All values below are estimates from a machine-learned model of what the named method would give, not calculations or measurements. Some random noise has been added.

Modelling Rh(111) on VN(001) (rock salt structure) with 5.4e14 Cl atoms per square centimetre trapped beneath the film (remark: this method has passed no lab check, and failed one on pairs that react) with ML-estimated r2SCAN+rVV10, one finds that the work of separation (relaxed, with the impurity staying on whichever surface gives the lower energy) is 0.63 J/m².
Note on TiN(001) on Ta2C(01-12) (anti-CdI2 structure) with Cl at 4.4 atoms per nm² trapped beneath the film (remark: not checked against measurements): separation energy per unit area (after relaxation, impurity kept on the side that minimizes the energy) with ML-estimated r2SCAN is 0.2 J/m2.
Method: ML-estimated r2SCAN; property: interfacial work of separation; structure: an overlayer of Ir(111) on rock salt-type SrO(110) with 8.0 atoms of Mg per square nanometre at the buried interface (remark: not checked against measurements); value: 1.5 J/m².
For the relaxed work of separation (impurity left on the energetically preferred surface) of Ag(111) on Mo-ended A15-type Mo3Si(001) with O at a coverage of 0.95 ML trapped beneath the film (remark: this method has passed no lab check, and failed one on pairs that react), ML-estimated r2SCAN+rVV10 yields 0.8 J/m².
With the ML-estimated r2SCAN functional, the relaxed work of separation (cost per unit area of detaching the film, with the impurity on the more favourable face) for the CuPd(110)/bixbyite-type In2O3(110) stack with Mn at 11.0 atoms per nm² between the layers (remark: not checked against measurements) works out to 2.8 J/m².
In the ML-estimated r2SCAN+rVV10 description of VSi-ended V3Si(001) (A15 structure) covered first with O at a coverage of 0.60 ML and then with Ti(0001) (remark: this method has passed no lab check, and failed one on pairs that react), the film-substrate work of separation (including relaxation, with the impurity remaining on the surface where it is more stable) is 3.1 J/m².
As for the Au(001)/IrO2(101) (rutile structure) interface with O at 7.1 atoms per nm² (remark: this method has passed no lab check, and failed one on pairs that react), the relaxed work of separation (impurity left on the energetically preferred surface) with ML-estimated r2SCAN+rVV10 comes out at about 1.5 J/m².
For NiAl(110) on CoSi(001) (FeSi structure) with F impurities at 9.6e14 cm⁻² trapped beneath the film (remark: not checked against measurements), the work of separation after relaxation expected from ML-estimated r2SCAN is 0.6 J/m2.
ML-estimated r2SCAN+rVV10 puts the work of separation (relaxed separated slabs minus the joined interface, per unit area, with the impurity on its preferred side) for the interface between CoAl(110) and Al-ended AlB2(0001) (aluminium diboride structure) containing a sheet density of 3.5e14 N atoms per cm² (remark: this method has passed no lab check, and failed one on pairs that react) at about 2.6 J/m2.
The table lists the ML-estimated r2SCAN+rVV10 relaxed work of adhesion for Pt(111) bonded to Al2O3(11-20) (corundum structure) with 5.6e14 Cr atoms per square centimetre in between (remark: this method failed a lab check: a work of adhesion's change between two substrates) as about 1.5 J/m².
With ML-estimated r2SCAN, the relaxed adhesion energy (work per area to split the interface, minimized over which surface keeps the impurity) for V(110)/bixbyite-type Y2O3(110) with B at 6.3 atoms per nm² between film and substrate (remark: not checked against measurements) is 1.7 J/m².
Within the ML-estimated r2SCAN+rVV10 approximation, the work of separation (relaxed separated slabs minus the joined interface, per unit area, with the impurity on its preferred side) for an interface holding 0.17 ML of B between In(101) and tungsten carbide-type MoC(10-11) (remark: this method has passed no lab check, and failed one on pairs that react) takes the value 2.0 J/m².
For Ru(0001) bonded to Hf-ended aluminium diboride-type HfB2(0001) with O impurities at 5.0e14 cm⁻² in between (remark: this method has passed no lab check, and failed one on pairs that react), ML-estimated r2SCAN+rVV10 gives the work of separation after relaxation as about 2.8 J/m².
For the Tl(0001)/lithium niobate-type LiTaO3(10-10) interface with 1.67 ML of O (remark: this method failed a lab check: a work of adhesion's change between two substrates), the ML-estimated r2SCAN+rVV10 relaxed film-substrate work of separation is 0.4 J/m².
This section concerns Ni(111) bonded to N-ended Ta2N(-12-11) (ε-Fe2N structure) with 4.9e14 S atoms per square centimetre in between (remark: this method has passed no lab check, and failed one on pairs that react), whose work of separation after relaxation in ML-estimated r2SCAN+rVV10 is 2.0 J/m2.
ML-estimated r2SCAN work of adhesion (energy per area to part the interface into relaxed surfaces, leaving the impurity where the energy is lower) for caesium chloride-type RuSi(110) coated with TiN(001), with B at a dose of 1.4e15 cm^-2 at the boundary (remark: not checked against measurements): 1.5 J/m².
Note that the ML-estimated r2SCAN film-substrate work of separation (including relaxation, with the impurity remaining on the surface where it is more stable) for the In(101)/TaN-ended ε-Fe2N-type Ta2N(-12-11) interface after the addition of 6.9 atoms of Cl per square nanometre (remark: not checked against measurements) is 0.04 J/m2.
